Calculated results with some random noise added

| Formula | Symmetry | System | Method | Result |
|---|---|---|---|---|
| 3C-SiC | - | N on C's site next to O on C's site | approximate HSE06 | stabilization energy of the pair in N_C(+1) + O_C(0) → N_C–O_C(+1) 0.02 eV |
| InGaZnO4 | P2/m | Sn_In-W_In pair, an ordered alloy | approximate HSE06 | neutral binding energy -0.27 eV |
| wurtzite BeO | - | mobile interstitial C with charge -2 | approximate r2SCAN | activation energy for migration (in all three dimensions) 1.46 eV |
| wurtzite AlN | - | substitutional Li on the Al site directly beside Zn on the Al sublattice | approximate HSE06 | fixed-charge binding energy for Li_Al(+1) + Zn_Al(0) → Li_Al–Zn_Al(+1) 0.26 eV |